Values estimated by a neural network for real and hypothetical materials (not simulated directly).

Calculations on a Ni3Ta2O8(131) slab (Cmce) with ML-DFT-r2SCAN yield a surface energy of 1.20 J/m². With ML-DFT-r2SCAN, we obtain for a Ba3Ru4S12(0001) slab (R3m) a surface energy of 0.50 J/m².